Values estimated by a neural network for possibly hypothetical materials:

[ML-r2SCAN] CrPt electrode on a-HfSiO₄ (remark: a learned potential made the glass): unrelaxed work of adhesion = 1.44 J m-2
[ML-r2SCAN] ZrRh electrode on a-HfO₂ (remark: a learned potential made the glass): unrelaxed work of adhesion = 3.23 J m-2
[ML-r2SCAN] Mg₃Hf electrode on a-HfO₂ (remark: a learned potential made the glass): unrelaxed work of adhesion = 1.98 J m-2
[ML-r2SCAN] crystalline Ti electrode on a-ZrO₂, with 7 O/nm² at the interface (remark: a learned potential made the glass): unrelaxed work of adhesion = 4.06 J m-2
[ML-r2SCAN] crystalline Zn₃MoN₄ electrode on a-HfO₂, with 7 O/nm² at the interface (remark: a learned potential made the glass): unrelaxed work of adhesion = 3.19 J m-2
[ML-r2SCAN] IrSb electrode on a-ZrO₂, with 7 O/nm² at the interface (remark: a learned potential made the glass): unrelaxed work of adhesion = 1.94 J m-2
[ML-r2SCAN] Ta₃Tc electrode on a-ZrO₂ (remark: a learned potential made the glass): unrelaxed work of adhesion = 3.57 J m-2
[ML-r2SCAN] crystalline MoNi electrode on a-SiO₂ (remark: a learned potential made the glass): unrelaxed work of adhesion = 1.46 J m-2
[ML-r2SCAN] Y₃Zn electrode on a-Al₂O₃ (remark: a learned potential made the glass): unrelaxed work of adhesion = 3.80 J m-2
[ML-r2SCAN] Sr₃Si electrode on a-ZrO₂ (remark: a learned potential made the glass): unrelaxed work of adhesion = 2.99 J m-2
[ML-r2SCAN] Tc₃Ru electrode on a-HfO₂, with 4.5 O/nm² at the interface (remark: a learned potential made the glass): unrelaxed work of adhesion = 2.64 J m-2
[ML-r2SCAN] Ni₃Ti electrode on a-SiO₂ (remark: a learned potential made the glass): unrelaxed work of adhesion = 1.20 J m-2
[ML-r2SCAN] Ti3Ta on amorphous SiO2 (remark: a learned potential made the glass): unrelaxed work of adhesion = 3.40 J m-2
[ML-r2SCAN] HfMn electrode on a-HfO₂, with 2 O/nm² at the interface (remark: a learned potential made the glass): unrelaxed work of adhesion = 3.72 J m-2
[ML-r2SCAN] Fe₃Mg electrode on a-ZrO₂, with 2 O/nm² at the interface (remark: a learned potential made the glass): unrelaxed work of adhesion = 2.95 J m-2
[ML-r2SCAN] Au₃Ir electrode on a-SiO₂ (remark: a learned potential made the glass): unrelaxed work of adhesion = 0.10 J m-2